Output of a DFT surrogate for materials that may not exist

When BiCdO$_3$ (space group R$\bar{3}$) is calculated with ML-HSE06, the estimated smallest direct band-gap energy E$_g$,dir is 1.6 eV.
When W$_2$Ga$_{10}$Al$_2$Na$_2$Ba$_7$O$_{33}$ (space group P2$_1$/m) is calculated with ML-HSE06, the estimated smallest direct band-gap energy E$_g$,dir is 3.8 eV.
We ran ML-HSE06 on MnPdH$_6$ (space group R$\bar{3}$m) and found that its estimated smallest direct band-gap energy E$_g$,dir is 2.4 eV.
We ran ML-r2SCAN+rVV10 on SnFr$_2$Cl$_6$ (space group P$\bar{1}$) and found that its estimated smallest direct band-gap energy E$_g$,dir is 3.2 eV.
We ran ML-HSE06 on Bi$_2$Te$_3$ (space group R$\bar{3}$m) and found that its estimated smallest direct band-gap energy E$_g$,dir is 0.9 eV.
We ran ML-HSE06 on TlNaO$_3$ (space group Cm) and found that its estimated smallest direct band-gap energy E$_g$,dir is 2.1 eV.
When Fr2Cs2NaLiSe8 (space group P213) is calculated with ML-HSE06, the estimated smallest direct band-gap energy E$_g$,dir is 2.3 eV.
We ran ML-r2SCAN on Ga$_7$La$_7$Ca$_7$As$_6$O$_{41}$ (space group P$\bar{1}$) and found that its estimated smallest direct band-gap energy E$_g$,dir is 2.6 eV.
We ran ML-r2SCAN+U on TiCoCu$_2$O$_5$ (space group C2/m) and found that its estimated smallest direct band-gap energy E$_g$,dir is 1.2 eV.
When EuNaBr$_3$ (space group Pnma) is calculated with ML-HSE06, the estimated smallest direct band-gap energy E$_g$,dir is 3.3 eV.
We ran ML-HSE06 on Mn$_3$Co$_2$O$_8$ (space group Pmn2$_1$) and found that its estimated smallest direct band-gap energy E$_g$,dir is 2.6 eV.
We ran ML-HSE06 on PaBaBr6 (space group C2/m) and found that its estimated smallest direct band-gap energy E$_g$,dir is 3.2 eV.
We ran ML-HSE06 on V$_2$O$_{11}$S$_2$ (space group P2$_1$/c) and found that its estimated smallest direct band-gap energy E$_g$,dir is 3.4 eV.
We ran ML-HSE06 on AlBO$_3$ (space group C2/m) and found that its estimated smallest direct band-gap energy E$_g$,dir is 7.9 eV.
We ran ML-r2SCAN+rVV10 on TeSO$_6$ (space group P2$_1$/c) and found that its estimated smallest direct band-gap energy E$_g$,dir is 2.2 eV.
When RaYCo2O5 (space group C2/m) is calculated with ML-HSE06, the estimated smallest direct band-gap energy E$_g$,dir is 2.3 eV.
We ran ML-HSE06 on Tl$_2$CdSe$_4$ (space group P4$_1$22) and found that its estimated smallest direct band-gap energy E$_g$,dir is 0.4 eV.
When V$_2$SiTe$_4$ (space group P$\bar{1}$) is calculated with ML-HSE06, the estimated smallest direct band-gap energy E$_g$,dir is 0.8 eV.
We ran ML-r2SCAN on Sr2Zn2O2TeS (space group Cc) and found that its estimated smallest direct band-gap energy E$_g$,dir is 2.3 eV.
When Th$_2$KSb$_3$ (space group P$\bar{3}$m1) is calculated with ML-HSE06, the estimated smallest direct band-gap energy E$_g$,dir is 1.1 eV.
We ran ML-r2SCAN+U on PuInSr$_2$O$_6$ (space group I4/m) and found that its estimated smallest direct band-gap energy E$_g$,dir is 1.9 eV.
When Sr3Sb4S9 (space group Pna21) is calculated with ML-HSE06, the estimated smallest direct band-gap energy E$_g$,dir is 1.9 eV.
We ran ML-r2SCAN+U on SrLi$_2$As$_2$O$_7$ (space group P2$_1$) and found that its estimated smallest direct band-gap energy E$_g$,dir is 4.7 eV.
We ran ML-HSE06 on Mg6Zn2CrNi2O12 (space group Fm-3m) and found that its estimated smallest direct band-gap energy E$_g$,dir is 2.1 eV.